* interface of BiScO3 with CaHf0.5Sn0.5O3 on a (001) PbZr0.75Sn0.25O3 substrate: an ML model of a dielectric-dependent hybrid + SOC (remark: this method failed a lab check) hole barrier from the first layer into the second 1.25 eV
* interface of BaSn0.5Ti0.5O3 with LaYO3 on a (001) SrZr0.75Sn0.25O3 substrate: an ML model of a dielectric-dependent hybrid + SOC (remark: this method failed a lab check) hole barrier from the first layer into the second -0.07 eV
* interface of β-Al1.25In0.25Ga0.5O3 with β-AlIn0.25Ga0.75O3 on a (−201) β-Al0.25In0.25Ga1.5O3 substrate: an ML model of a dielectric-dependent hybrid + SOC (remark: this method failed a lab check) hole barrier from the first layer into the second -0.06 eV
* β-Al0.75Ga1.25O3/β-Al1.25Ga0.75O3 on β-AlGaO3(010): an ML model of a dielectric-dependent hybrid + SOC (remark: this method failed a lab check) hole barrier from the first layer into the second 0.09 eV